Estimates for ideal, clean interfaces

Compound & Method & Remark & W$_{sep}$ [J/m^2] \\
\hline
film of Sc$_3$InN(110) on SiGe(110) & ML-estimated r2SCAN+rVV10 & this method failed a lab check: work of separation & 2.38 \\
film of K$_2$Pt(110) on Ba$_3$GeO(010) & ML-estimated r2SCAN+rVV10 & - & 0.76 \\
P-6m2 WC(10-11) on Fm-3m ZrC(100) & ML-estimated r2SCAN+rVV10 & - & 3.05 \\
film of zirconium trialuminide (001) on CoSn(10$\bar{1}$0) & ML-estimated r2SCAN+rVV10 & - & 2.95 \\
film of V$_3$Ge(100) on rhodium(100) & ML-estimated r2SCAN+rVV10 & - & 5.49 \\
film of titanium trialuminide (101) on LaPb$_3$(110) & ML-estimated r2SCAN+rVV10 & - & 1.94 \\
film of Sr$_3$P$_4$(100) on cadmium cyanamide (01$\bar{1}$2) & ML-estimated r2SCAN+rVV10 & - & 0.74 \\
film of potassium triselenide (100) on zirconium triselenide (001) & ML-estimated r2SCAN+rVV10 & - & 0.25 \\